Estimates, from a fitted model

ML-estimated dielectric constant ε_∞:
ZrI₄ (zirconium tetraiodide) is 5.1
Cd₂Si is 17.5
Mn₃K₄F₁₀ is 2.00
Zn₂Zr₄Rb₂O₁₁ is 3.82
Pb₅Y₈S₁₇ is 7.8
Gd10Cu6Ge4O29 is 4.77
BBr is 3.52
As₂MnS₄ is 7.5